ML-r²SCAN+rVV10 shifted to the HSE06 gap predicts that HfO(NO3)2 in Pnma has a refractive index at 589 nm of 1.77.

an ML model of an independent-particle absorption spectrum (r²SCAN+rVV10, shifted to HSE06's gap) gives LaInGa2N4 in C2/c a refractive index at 589 nm of 2.71.

ML-r²SCAN+rVV10 shifted to the HSE06 gap gives K2Bi2HfTe6 in Amm2 a refractive index at 589 nm of 4.51.

ML-r²SCAN shifted to the HSE06 gap predicts that ScAl7O12 in Pc has a refractive index at 589 nm of 1.78.

ML-r²SCAN shifted to the HSE06 gap gives Ag2In2SnO6 in Pbcm a refractive index at 589 nm of 2.11.

ML-r²SCAN shifted to the HSE06 gap gives Ca3CO5 in Cm a refractive index at 589 nm of 1.74.

ML-r²SCAN+U shifted to the HSE06 gap predicts that AlCrF6 in Ima2 has a refractive index at 589 nm of 1.46.

ML-r²SCAN shifted to the HSE06 gap+SOC predicts that V2BiMoO4(PO4) in Ibca has a refractive index at 589 nm of 2.39.

ML-r²SCAN shifted to the HSE06 gap gives CuGaS2 in I-42d a refractive index at 589 nm of 2.80.

ML-r²SCAN shifted to the HSE06 gap predicts that RuTeS in P213 has a refractive index at 589 nm of 4.72.

ML-r²SCAN shifted to the HSE06 gap predicts that Hf2TiO6 in Pca2_1 has a refractive index at 589 nm of 2.22.

ML-r²SCAN+rVV10 shifted to the HSE06 gap predicts that Nb2SeSF12 in Pca21 has a refractive index at 589 nm of 1.68.

ML-r²SCAN+rVV10 shifted to the HSE06 gap predicts that SnNF in Pmmn has a refractive index at 589 nm of 2.08.

ML-r²SCAN shifted to the HSE06 gap predicts that Li4TiSe4 in I-42m has a refractive index at 589 nm of 2.32.

ML-r²SCAN+U+rVV10 shifted to the HSE06 gap predicts that LaMnCrO6 in P-31c has a refractive index at 589 nm of 2.79.

ML-r²SCAN shifted to the HSE06 gap gives Zn2Ge3Ta2O13 in P6_3mc a refractive index at 589 nm of 2.02.